Machine-learning estimates, not calculations

TmAu(100) [Pm-3m]/Ta(100) [Im-3m] stack
functional: ML-r²SCAN+rVV10
work of separation: 3.5 J/m²

Pd3Sn(110) [Pm-3m]/ZrW2(110) [Fd-3m] stack
functional: ML-r²SCAN+rVV10
work of separation: 5.18 J/m²

ScSb(100) [Fm-3m]/ThOS(001) [P4/nmm] stack
functional: ML-r²SCAN+rVV10
remark: this method failed a lab check: work of separation
work of separation: 1.14 J/m²

Ag5SbS4(010) [Cmc2_1]/SiO2(100) [P4_32_12] stack
functional: ML-r²SCAN+rVV10
work of separation: 1.97 J/m²

TaN(10-10) [P-62m]/K2S(110) [Fm-3m] stack
functional: ML-r²SCAN+rVV10
remark: this method failed a lab check: work of separation
work of separation: 1.81 J/m²

Co2FeAl(111) [Fm-3m]/Sr2PdO3(101) [Immm] stack
functional: ML-r²SCAN+rVV10
remark: this method failed a lab check: work of separation
work of separation: 1.95 J/m²

AlB2(10-11) [P6/mmm]/TmAu(111) [Pm-3m] stack
functional: ML-r²SCAN+rVV10
work of separation: 2.51 J/m²

CuAu3(100) [Pm-3m]/SmSI(0001) [R-3m] stack
functional: ML-r²SCAN+rVV10
remark: this method failed a lab check: work of separation
work of separation: 0.49 J/m²